Estimates, from a fitted model

# ML-estimated elastic constant C44 [gigapascals]
Al0.8Co6.32W0.8096Pd0.0704 150
ZrZn2O4 68
Co5Tb3O12 100
Ti2La2S7 36
Fe1.02Co0.06Ge (space group P213) 66
Cl4H8N2Pt 8
Cr5N4 160
W0.8Se0.2 54